# Machine-learning estimates for possibly hypothetical materials (not calculations)

ML-r2SCAN+rVV10 with HSE06 band edges run on monoclinic In2Ge2O7(010)/hexagonal WS2(0001) heterostructure finished: valence offset (film less substrate) = -2.2 eV